Estimated by a model fitted to DFT

Within ML-r2SCAN+rVV10, the Immm Ti3B4 (001)/Fm-3m Co (111) interface is found to have a work of separation (WoS) of 4.09 J/m2.